Properties predicted by machine learning for known or invented materials

[ML-r2SCAN+rVV10] AlHg2CuS4 (Pmn21), at a temperature of 300 K: monoisotopic lattice thermal conductivity = 0.90 W/mK
[ML-r²SCAN] AlRbAs2O7 (P-1), at a temperature of 300 K: monoisotopic lattice thermal conductivity = 2.16 W/mK